# Machine-learning estimates

LiMnNbO4 (space group #63)
functional: ML-HSE06, on the structure from r²SCAN+U
high-frequency dielectric constant: 3.5

(O2)CuF5 (space group P1)
functional: ML-HSE06
high-frequency dielectric constant: 3.6

Sr2ZnSiS5 (space group #148)
functional: ML-r2SCAN
r2SCAN electronic dielectric constant: 4.9

CaZn7Se8 (space group #156)
functional: ML-HSE06
high-frequency dielectric constant: 5.7

C4H4O5N (space group #2)
functional: ML-r2SCAN
r2SCAN electronic dielectric constant: 2.8

SrZn7O8 (space group #156)
functional: ML-HSE06
high-frequency dielectric constant: 3.7

arsenic(III) oxide (space group #167)
functional: ML-HSE06
high-frequency dielectric constant: 3.5

silver orthosilicate (space group #86)
functional: ML-r2SCAN
r2SCAN electronic dielectric constant: 5.3

indium(III) chloride (space group #62)
functional: ML-r²SCAN and r²SCAN+rVV10
high-frequency dielectric constant: 3.3

Hg(SH)2 (space group #164)
functional: ML-r2SCAN
high-frequency dielectric constant: 5.4

Ca3GeS4 (space group #123)
functional: ML-HSE06
high-frequency dielectric constant: 7.9

YLi3Te3 (space group #148)
functional: ML-HSE06
high-frequency dielectric constant: 5.8

Y3CoO6 (space group #148)
functional: ML-r2SCAN
high-frequency dielectric constant: 4.6

BaInO2Br (space group #63)
functional: ML-HSE06
high-frequency dielectric constant: 3.5

CuMn2InTe4 (space group #121)
functional: ML-HSE06
high-frequency dielectric constant: 7.5

NaLiZr(PO4)F (space group #14)
functional: ML-HSE06
high-frequency dielectric constant: 3.0

K2PtSe2 (space group #71)
functional: ML-r²SCAN and r²SCAN+rVV10
high-frequency dielectric constant: 5.6

FeW(PO4)2 (space group #11)
functional: ML-r²SCAN+U and HSE06
high-frequency dielectric constant: 3.3

Sr6In2Al4O15 (space group #5)
functional: ML-HSE06
high-frequency dielectric constant: 3.2

barium tellurate (space group #60)
functional: ML-r²SCANh
high-frequency dielectric constant: 3.1

La9Hf3Al10Ga5O42 (space group #150)
functional: ML-HSE06
high-frequency dielectric constant: 3.7

Mg3Cd2Sb2H4 (space group P4/nmm)
functional: ML-r2SCAN
r2SCAN electronic dielectric constant: 10

Ho2BeS4 (space group #227)
functional: ML-r²SCAN and r²SCAN+rVV10
high-frequency dielectric constant: 5.9

Rb2GeC6O15 (space group P-1)
functional: ML-r2SCAN
high-frequency dielectric constant: 2.3